Estimated by a model fitted to DFT

Crystal & Theory & Remark & Work of separation [J/m^2] \\
\hline
R-3c Ni3C(01-12) on Fm-3m SrS(100) & surrogate r2SCAN+rVV10 & this method failed a lab check: work of separation & 1.5 \\
NdSb(100)/KBr(110) & surrogate r2SCAN+rVV10 & this method failed a lab check: work of separation & 0.3 \\
YZn(100)/ZrSi(010) & surrogate r2SCAN+rVV10 & - & 2.7 \\
ZrC(001) (rock salt type)/Zr(0001) interface & surrogate r2SCAN+rVV10 & this method has passed no lab check, and failed one on pairs that react & 3.04 \\